# ML estimates for materials that may not exist

| compound | space group | system | method | remark | result |
|---|---|---|---|---|---|
| monolayer BiOCl on Sb(01-12) | - | - | ML-r2SCAN+rVV10 | - | unrelaxed work of separation W_sep 0.26 J m-2 |
| CsMnF4 | P21/c, #14 | - | ML-HSE06 | - | clamped-ion dielectric permittivity ε(∞) 2.37 |
| Rb2HfSc3BiS9 | Pnma, #62 | - | ML-r2SCAN+rVV10 | - | hole effective mass mh* 1.35 m_e |
| monolayer GaTe in contact with Pb(100) | - | - | ML-r2SCAN+rVV10 | - | unrelaxed work of separation W_sep 0.28 J m-2 |
| Co8Al | I4/mmm, #139 | (213) facet | ML-r²SCAN | - | work function Φ 4.46 eV |
| K2Mg4GeAs2 | I4/mmm | temperature: 300 | ML-r²SCAN | - | direction-averaged phonon thermal conductivity of the isotopically pure crystal at 300 K from the Boltzmann transport equation with r2SCAN 4.1 W m-1 K-1 |
| HfN/4H-SiC(0001) interface | - | - | ML-r²SCAN | - | areal energy density of the interface 0.67 J m-2 |
| Cu3Au(111)/Si2N2O(010) (sinoite type) stack | - | - | ML-r2SCAN+rVV10 with HSE06 band edges | - | electron Schottky barrier 4.37 eV |
| Tl2PuI4Br2 | C2/m, #12 | - | ML-r2SCAN+rVV10 | - | hole effective mass mh* 1.27 m_e |
| NaPt(SO4)2 | C2/m, #12 | - | ML-r²SCAN | - | hole effective mass mh* 5.7 m_e |
| IrP | P-1, #2 | - | ML-HSE06 | - | predicted band gap 0.00 eV |
| Tl2MoSe4 | Pnma, #62 | (001) facet | ML-r²SCAN | - | VBM depth below vacuum 5.55 eV |
| Nb6V6Mo3C14 | P63/mcm | - | ML-r²SCAN | - | formation energy per atom -0.51 eV atom⁻¹ |
| LaIrF7 | P21/c, #14 | V(La) center, in the growth limit that most favours this defect | ML-r2SCAN with HSE06 band edges | further charges may be stable | defect formation energy E^f for a mid-gap Fermi level 2.57 eV |
| Zr2Pd2GaSb | I-42d | - | ML-r²SCAN | - | me* 0.67 m_e |
| GdHg2Sn | Fm-3m, #225 | (100) facet | ML-r²SCAN | - | E_surf 0.67 J m-2 |